Estimates from a network trained on simulations for known or invented materials (not first-principles results)

With ML-DFT-r2SCAN, we obtain for hexagonal ZnGa6 (space group P6_3/mmc) a Drude plasma energy ħΩ_p of 8.9 eV.
Calculations on the (1 1 -1) facet of monoclinic Ba2Zr3O8 (space group C2/m) with ML-DFT-r2SCAN yield an E_surf of 0.8 J m-2.